Surrogate-model predictions

Within surrogate r²SCAN+rVV10, ZrB12(111) [Fm-3m] on top of Ti2O(0001) [P-3m1] is found to have a W_sep of 8.64 J m⁻².

Within surrogate r²SCAN+rVV10, TiH2(101) [I4/mmm] on top of HoHg(110) [Pm-3m] is found to have a W_sep of 1.91 J m⁻².

Within surrogate r²SCAN+rVV10, Pb(100) [Fm-3m] on top of CaTi2O4(001) [Cmcm] is found to have a W_sep of 1.08 J m⁻².

Li(110)/Ta2C(01−12) (anti-CdI2 structure) was studied in surrogate r²SCAN+rVV10 (remark: this method has passed no lab check, and failed one on pairs that react), where its W_sep equals 2.26 J m⁻².

HoTl(110) [Pm-3m] on top of RbNdSe2(10-14) [R-3m] was studied in surrogate r²SCAN+rVV10 (remark: this method failed a lab check: work of separation), where its W_sep equals 0.88 J m⁻².

MoSi2(001) [I4/mmm] on top of TiTe2(0001) [P-3m1] was studied in surrogate r²SCAN+rVV10, where its W_sep equals 0.85 J m⁻².

Within surrogate r²SCAN+rVV10, NbSi2(10-10) [P6222] on top of PrMg(110) [Pm-3m] is found to have a W_sep of 2.68 J m⁻².

Pm-3m SrZrO3(100) on I4/mmm SnF4(001) was studied in surrogate r²SCAN+rVV10, where its W_sep equals 0.63 J m⁻².

Hf(0001) [P63/mmc] on top of Nb3Te(111) [Pm-3n] was studied in surrogate r²SCAN+rVV10, where its W_sep equals 3.68 J m⁻².

YGe3(010) [Cmcm] on top of ZrGe(110) [Pnma] was studied in surrogate r²SCAN+rVV10, where its W_sep equals 2.37 J m⁻².

Pm-3m NbIr3(100) on P-31m SrSb2O6(10-12) was studied in surrogate r²SCAN+rVV10 (remark: this method failed a lab check: work of separation), where its W_sep equals 2.95 J m⁻².

Within surrogate r²SCAN+rVV10, RuB2(100) [Pmmn] on top of Pt2Si(100) [I4/mmm] is found to have a W_sep of 3.6 J m⁻².

Pr2O3(0001) [P-3m1] on top of RbSmO2(10-11) [R-3m] was studied in surrogate r²SCAN+rVV10, where its W_sep equals 0.73 J m⁻².

Within surrogate r²SCAN+rVV10, Ta5Si3(110) [I4/mcm] on top of Fe(110) [Im-3m] is found to have a W_sep of 4.42 J m⁻².

Pm-3m YbHg(100) on Ibam Ti6Ge5(010) was studied in surrogate r²SCAN+rVV10, where its W_sep equals 2.32 J m⁻².

BaSnO3(100) [Pm-3m] on top of RbH(110) [Fm-3m] was studied in surrogate r²SCAN+rVV10, where its W_sep equals 1.67 J m⁻².

Within surrogate r²SCAN+rVV10, BaAg2(011) [Imma] on top of Nb21S8(110) [I4/m] is found to have a W_sep of 1.86 J m⁻².

Within surrogate r²SCAN+rVV10, InSb(100) [F-43m] on top of SnO2(110) [P42/mnm] is found to have a W_sep of 1.09 J m⁻².

Pbam Ru5Si3(010) on Pm-3m HfIr3(100) was studied in surrogate r²SCAN+rVV10, where its W_sep equals 5.02 J m⁻².

Within surrogate r²SCAN+rVV10, AuSn4(010) [Ccce] on top of BaHfN2(001) [P4/nmm] (remark: this method failed a lab check: work of separation) is found to have a W_sep of 0.9 J m⁻².

Cmc21 Si2N2O(110) on R-3 ZnTiO3(10-14) was studied in surrogate r²SCAN+rVV10, where its W_sep equals 1.73 J m⁻².

Hf3AlN(001) [Cmcm] on top of BaSb2O6(11-20) [P-31m] was studied in surrogate r²SCAN+rVV10 (remark: this method failed a lab check: work of separation), where its W_sep equals 4.04 J m⁻².

Within surrogate r²SCAN+rVV10, P-3m1 Co2AlSi2(0001) on Pm-3m ZrRh3(100) is found to have a W_sep of 4.62 J m⁻².

Within surrogate r²SCAN+rVV10, Ti2O(0001) [P-3m1] on top of Pt2Ge(11-21) [P-62m] is found to have a W_sep of 5.17 J m⁻².

Within surrogate r²SCAN+rVV10, CuAu(110) [P4/mmm] on top of SrTiN2(001) [P4/nmm] (remark: this method failed a lab check: work of separation) is found to have a W_sep of 1.11 J m⁻².

Within surrogate r²SCAN+rVV10, Ba2ZnAs2(010) [Ibam] on top of HgCdO2(11-1) [C2/m] is found to have a W_sep of 0.98 J m⁻².

Within surrogate r²SCAN+rVV10, Pa(110) [I4/mmm] on top of KNdS2(10-14) [R-3m] (remark: this method failed a lab check: work of separation) is found to have a W_sep of 1.68 J m⁻².

Cmcm HfSi2(021) on Pnma SrNbO3(100) was studied in surrogate r²SCAN+rVV10, where its W_sep equals 2.13 J m⁻².

Within surrogate r²SCAN+rVV10, LaPd3(110) [Pm-3m] on top of W5Si3(110) [I4/mcm] is found to have a W_sep of 3.62 J m⁻².

Within surrogate r²SCAN+rVV10, WSi2(001) [I4/mmm] on top of TaB2(0001) [P6/mmm] is found to have a W_sep of 4.63 J m⁻².

CaSnF6(01-12) [R-3] on top of SrZnO2(001) [Pnma] was studied in surrogate r²SCAN+rVV10, where its W_sep equals 1.35 J m⁻².

NbN(100) [Fm-3m] on top of SrZrO3(100) [Pm-3m] was studied in surrogate r²SCAN+rVV10 (remark: this method failed a lab check: work of separation), where its W_sep equals 1.33 J m⁻².